# ML estimates for possibly hypothetical materials (not simulated directly)

We ran ML-r2SCAN on InCs2AsTe [Pmna] and found that its lattice contribution to the thermal conductivity at room temperature (directional average, single isotope per element, r2SCAN + BTE) is 0.44 W/mK.